Estimates, from a fitted model

For each compound: ML-estimated band gap [electron volts]; ML-estimated average atomic volume [Å³ per atom]
Cu6 S8 Te1 V1: 0.9 19.31
KIn2NBr2O3: 3.6 22.7
LaH7P1.8As0.2O10: 7.0 10.58
CsO1.9S0.1: 3.1 23.4
Pd0.6Sn0.4F2: 2.4 14.39
Fe1 Rh1 S6 Sr3: 0.9 22.7
O11 Se2 Sr2 V2 [P2_1/m]: 3.0 14.35
Mn2O4Nd: 1.5 12.10